Estimates for ideal, clean interfaces

Q: What does estimated r2SCAN+rVV10 give for the VSi-terminated V3Si(001)/Ni(001) interface (remark: this method has passed no lab check, and failed one on pairs that react)?
A: The separation work is 4.9 J/m².

Task: estimate the estimated r2SCAN+rVV10 result for A15 W(110)/V3B2(110).
Answer: ideal work of separation (W_sep) 5.8 J/m²

Q: What does estimated r2SCAN+rVV10 give for Y2BiO2(101)/LuPd(110)?
A: The ideal work of separation (W_sep) is 1.9 J/m².

Q: What does estimated r2SCAN+rVV10 give for ZrW2(110)/Cu2SiSe3(010) (remark: this method failed a lab check: work of separation)?
A: The ideal work of separation (W_sep) is 3.6 J/m².

Task: estimate the estimated r2SCAN+rVV10 result for P63/mmc ScTe(10-13) on R-3m Bi2Se3(0001) (remark: this method failed a lab check: work of separation).
Answer: ideal work of separation (W_sep) 1.4 J/m²

Q: What does estimated r2SCAN+rVV10 give for Pb(111) on MgWO4(010) (wolframite structure) (remark: this method failed a lab check: a work of adhesion's change between two substrates)?
A: The separation work is 0.4 J/m².

Q: What does estimated r2SCAN+rVV10 give for Pm-3m HoRh(110) on P42/mnm MoO2(001)?
A: The ideal work of separation (W_sep) is 3 J/m².

Q: What does estimated r2SCAN+rVV10 give for Pa(110)/TaN(11-20) [P-62m]?
A: The ideal work of separation (W_sep) is 4.5 J/m².

Task: estimate the estimated r2SCAN+rVV10 result for SrSe(100)/SnSe(010) [Cmcm].
Answer: ideal work of separation (W_sep) 0.5 J/m²

Q: What does estimated r2SCAN+rVV10 give for Sc(0001) on Re-ended ReB2(0001) (rhenium diboride structure) (remark: this method has passed no lab check, and failed one on pairs that react)?
A: The separation work is 4.5 J/m².

Q: What does estimated r2SCAN+rVV10 give for VIr3(100)/LiF(100) (remark: this method failed a lab check: work of separation)?
A: The ideal work of separation (W_sep) is 1.1 J/m².

Q: What does estimated r2SCAN+rVV10 give for CoB(001)/Ti3AlC(111)?
A: The ideal work of separation (W_sep) is 6 J/m².

Task: estimate the estimated r2SCAN+rVV10 result for Sr2Nb5O9(001)/ThRh3(111).
Answer: ideal work of separation (W_sep) 1.9 J/m²

Q: What does estimated r2SCAN+rVV10 give for Ti2AlN(0001)/BiOBr(001) (remark: this method failed a lab check: work of separation)?
A: The ideal work of separation (W_sep) is 1.6 J/m².

Q: What does estimated r2SCAN+rVV10 give for I-4 Cu2ZnSnS4(001) on I4/mmm Sr3Ti2O7(001)?
A: The ideal work of separation (W_sep) is 1.1 J/m².

Task: estimate the estimated r2SCAN+rVV10 result for hexagonal MoTe2(0001)/CsGeI3(11-20).
Answer: ideal work of separation (W_sep) 0.2 J/m²

Q: What does estimated r2SCAN+rVV10 give for ThIr5(0001)/HfSe3(001) (remark: this method failed a lab check: work of separation)?
A: The ideal work of separation (W_sep) is 2.1 J/m².

Task: estimate the estimated r2SCAN+rVV10 result for P(010)/MgAl2C2(0001).
Answer: ideal work of separation (W_sep) 0.7 J/m²

Q: What does estimated r2SCAN+rVV10 give for polar orthorhombic ZrO2(100)/AlGaN2(010) [wurtzite (10-10)]?
A: The ideal work of separation (W_sep) is 1.7 J/m².

Task: estimate the estimated r2SCAN+rVV10 result for Sr3V2O8(0001)/SiO2(101) [P41212].
Answer: ideal work of separation (W_sep) 2.3 J/m²

Task: estimate the estimated r2SCAN+rVV10 result for TiSi2(111) [Fddd]/InBi(001).
Answer: ideal work of separation (W_sep) 0.8 J/m²

Q: What does estimated r2SCAN+rVV10 give for Fm-3m Au(111) on R-3m RbTmO2(0001) (remark: this method failed a lab check: work of separation)?
A: The ideal work of separation (W_sep) is 0.5 J/m².

Task: estimate the estimated r2SCAN+rVV10 result for AuSn4(001)/K(111).
Answer: ideal work of separation (W_sep) 1.1 J/m²

Q: What does estimated r2SCAN+rVV10 give for NbAs(101)/InSb(110) (remark: this method failed a lab check: work of separation)?
A: The ideal work of separation (W_sep) is 1.4 J/m².

Task: estimate the estimated r2SCAN+rVV10 result for the Nb2O5(111)/Ir(111) interface (remark: this method failed a lab check: a work of adhesion's change between two substrates).
Answer: separation work 1.4 J/m²

Q: What does estimated r2SCAN+rVV10 give for Tm2O2S(01-11)/B6O(01-12)?
A: The ideal work of separation (W_sep) is 2.3 J/m².

Task: estimate the estimated r2SCAN+rVV10 result for the Ti-terminated Ti2SnC(0001)/Ce(111) interface (remark: this method has passed no lab check, and failed one on pairs that react).
Answer: separation work 2.9 J/m²

Task: estimate the estimated r2SCAN+rVV10 result for ThNi2(10-10)/Cs(100).
Answer: ideal work of separation (W_sep) 1.1 J/m²

Q: What does estimated r2SCAN+rVV10 give for SrGa4(112)/Na(110)?
A: The ideal work of separation (W_sep) is 0.9 J/m².

Task: estimate the estimated r2SCAN+rVV10 result for Pm-3m MgAg(110) on Ibam Ti6Ge5(010).
Answer: ideal work of separation (W_sep) 1.9 J/m²

Task: estimate the estimated r2SCAN+rVV10 result for F-43m BAs(110) on Immm Sr2PdO3(001).
Answer: ideal work of separation (W_sep) 0.5 J/m²

Task: estimate the estimated r2SCAN+rVV10 result for MgAg(110)/Sc2Si2O7(010) (remark: this method failed a lab check: work of separation).
Answer: ideal work of separation (W_sep) 1.1 J/m²